Estimates, from a fitted model

Columns: ML-estimated band gap [eV]; ML-estimated relative permittivity
GaO0.08Te0.92 1.41, 12
CuAl0.1Ga0.9O2 2.59, 10
K3ZrTe2Au2Se2 1.23, 13
ZnIn1.99Ga0.01Te4 1.48, 12
SrS0.9O0.1 4.13, 10
Ca0.97La0.03TiO3 3.34, 270
Ga2Sr3GeSe6S2 2.52, 11
MgV0.5P1.5O6 2.81, 6.7